Estimated by a model fitted to DFT

Within estimated r²SCAN+rVV10, the HfIr<sub>3</sub> (110)/LaMg (100) interface is found to have a work of separation of 4.1 J/m².
the α-W (100)/ZnSnP<sub>2</sub> (110) interface was studied in estimated r²SCAN+rVV10 (remark: this method failed a lab check: work of separation), where its work of separation equals 3.45 J/m².
the ScAs (100)/AuZn (111) interface was studied in estimated r²SCAN+rVV10, where its work of separation equals 1.41 J/m².
Within estimated r²SCAN+rVV10, the NbGa<sub>3</sub> (112)/GdNbO<sub>4</sub> (010) interface (remark: this method failed a lab check: work of separation) is found to have a work of separation of 1.24 J/m².